Approximate values from a learned model for known or invented materials

ML-r²SCAN predicts that C1 N2 O3 Sc6 (space group C2/m) has a shear modulus of 142 GPa.

ML-r²SCAN predicts that Sr16MgZnIn2Pt2 (space group Pmm2) has a shear modulus of 10 GPa.

ML-r2SCAN+rVV10 predicts that a-Si0.55B0.26K0.19Ox (remark: a learned potential made the glass) has a Young's modulus of 37 GPa.

ML-DD-RSH-CAM predicts that the point defect Be_B in Al7 B1 N8 (space group Cm) (remark: further charges may be stable) has a transition level above valence band (0/-1) of 1.4 eV.

ML-HSE06 + spin-orbit coupling predicts that the junction between In0.0625Al0.1875Ga0.75N and InxGa1−xN (x = 0.25) (substrate: In0.3125Al0.6875N(0001)) (remark: this method failed a lab check) has a hole barrier from the first layer into the second of -0.2 eV.

ML-r2SCAN+rVV10 gives a KBr(100) [Fm-3m]/ZnSiAs2(101) [I-42d] stack (remark: this method failed a lab check) a work of separation of 0.2 J/m².

ML-PBEsol gives F1 Ge4 H5 Na5 Pd2 Sn2 (space group I-4m2) a shear modulus of 21 GPa.

ML-r2SCAN+rVV10 predicts that bilayer CrSbSe4 (remark: this method failed a lab check) has a work of separation of 0.30 J/m².

ML-HSE06 gives the point defect F_S in In4 S3 (space group C2/m) (remark: further charges may be stable) a transition level above valence band (0/-1) of 0.8 eV.

ML-r²SCAN gives a (1 1 4)-oriented Gd2 Zn3 surface (space group Immm) a work function of 3.4 eV.

ML-r2SCAN+rVV10 with HSE06 band edges gives Fm-3m Na2O(110) on P42/mnm TiO2(100) a valence offset (film less substrate) of 0.9 eV.

ML-r2SCAN+rVV10 gives MgCeAg2Cl8 (space group P2/m) a hole mass of 3.1 m_e.

ML-r²SCAN gives the neutral point defect V_Mg in Bi1 Cs1 Mg1 (space group P4/nmm) (Mg-rich) a formation energy of 2.3 eV.

ML-r²SCAN gives Bi1 F1 H2 O2 (space group Pmmn) an electronic permittivity of 3.8.

ML-r2SCAN+rVV10 gives a two-layer TaTe3 slab (remark: this method failed a lab check) a work of separation of 0.40 J/m².

ML-r2SCAN+rVV10 gives a Na(110) [Im-3m]/InGaAs2(112) [P-4m2] [zincblende (110)] stack (remark: this method failed a lab check) a work of separation of 1.0 J/m².

ML-RPBE predicts that a (11-20)-oriented C3 Mn6 Mo2 surface (space group P-3m1) has an adsorption energy of CO by RPBE of -1.8 eV.

ML-r²SCAN predicts that LaS/6H-SiC(000-1) has an interface energy of 2.1 J/m².

an ML model of the study of adsorption in HSE06+D4 (starting from r2SCAN's structures) predicts that a (10-11)-oriented ordered Hf0.5Ti0.5As surface (space group P-3m1) has an adsorption energy of H by HSE06+D4 of -0.9 eV.

ML-DD-RSH-CAM gives the point defect V_Sb in Cd1 Mg2 Sb2 (space group Ibca) (remark: further charges may be stable) a transition level above valence band (0/-1) of 0.8 eV.

ML-r2SCAN with HSE06's shift gives a-Hf0.59Ba0.3Al0.11Ox (remark: a learned potential made the glass; this method failed a lab check) an estimated Tauc gap of 5.5 eV.

ML-r²SCAN gives Pd1 V15 (space group Cmmm) a shear modulus of 41 GPa.

ML-r²SCAN gives the (001) surface of Cu2CdSiS4 (space group Pmc21) a surface energy of 0.3 J/m².

ML-HSE06 + spin-orbit coupling predicts that InP/GaAs0.4375P0.1875Sb0.375 on InP(110) (remark: this method failed a lab check) has a hole barrier from the first layer into the second of -0.8 eV.